At the ML-r²SCAN+rVV10 level, UPaCs2Se6 (Fm-3m) shows a vibrational free energy F_vib at T = 200 K of -23.4 meV atom⁻¹.
At the ML-r²SCAN+rVV10 level, MgPo7Ge2Se24 (P2/m) shows a vibrational free energy F_vib at T = 200 K of -14.0 meV atom⁻¹.